## Pt4Zn3Si [Pm]
ML-HSE06 results
predicted band gap: 0.00 eV

## La2YScSe6 [P21/c]
ML-DD-RSH-CAM with spin-orbit coupling results
predicted band gap: 2.51 eV

## YIrGeIn [F-43m]
ML-HSE06 results
predicted band gap: 0.00 eV

## In2Pt3W2Se12 [I-4]
ML-HSE06 results
predicted band gap: 1.26 eV

## Mg2Nd2S5 [P-3m1]
ML-HSE06 results
remark: 4f levels left out
predicted band gap: 2.67 eV

## ZrTi3O8 [Ia-3]
ML-HSE06 results
predicted band gap: 3.87 eV

## NaNdBr4 [P-1]
ML-HSE06 results
remark: 4f levels left out
predicted band gap: 4.62 eV

## Ge(AsF6)2 [Fd-3m]
ML-HSE06+D3 results
predicted band gap: 6.33 eV

## Ti12H24N3O12Sm [R3]
ML-HSE06 results
remark: 4f levels left out
predicted band gap: 1.44 eV

## Tl3Lu2ScS6 [C2/m]
ML-HSE06 results
predicted band gap: 1.82 eV

## CaZnTi2O6 [R3]
ML-HSE06 results
predicted band gap: 5.02 eV

## Mn4CrCuSe8 [P1]
ML-HSE06 results
predicted band gap: 0.00 eV